Ge₃₉Si₈Te₃₆Se₁₇ glass by an ML model of a learned potential -> ρ 4.85 g/cm3
As₂₂Te₃₉Se₃₉ glass by an ML model of a learned potential -> ρ 4.93 g/cm3
amorphous Ge25Ga12Te35S28 by an ML model of a learned potential -> ρ 4.50 g/cm3
amorphous Ge85Ga15 oxynitride with 30% N by an ML model of a learned potential -> ρ 3.86 g/cm3